At the ML-r2SCAN+rVV10 with HSE06 band edges level, cubic MgSe2(110)/tetragonal AlInP2(100) [zincblende (110)] shows a VBM of MgSe2 relative to AlInP2 of -0.29 eV.

According to ML-r2SCAN, Mg2IrGa3 (space group P63/mmc) has a bulk modulus of 106 GPa.

According to ML-r2SCAN+rVV10, triclinic Pd1 S1 Se1 (space group P1, #1) has an effective mass of a hole (m*h) of 0.77 m₀.

According to ML-r2SCAN, monoclinic Pd7 Th5 (space group C2/m, #12) has a ΔEf of -0.81 eV/atom.